Estimates, from a fitted model

# ML-estimated fundamental band gap [eV]
GdSnAsO is 0.66
As2InO8Tl3 is 3.4
BaKI3 is 4.8
BiRhO3 is 1.0
K2Ba2C3O9 (space group Amm2) is 6.1
CdIrO3 is 0.27
Ca6Ge6H12O24 is 5.6
BaAu2SnSe6 is 1.4
SiAs0.8Ge0.2 (space group C2/m) is 1.2
Li2SeS3 is 2.2
BaSmGaPd3O7 (space group P63mc) is 1.8
Ba0.513Eu0.499Ti0.31Nb0.7O2.93 is 1.1
GaAs0.03Sb0.97 is 0.66
Cu4Rb2S9Sm4 is 1.9
RbLaGeS4 is 3.4
Ba2ZnSbN (space group P21/m) is 0.9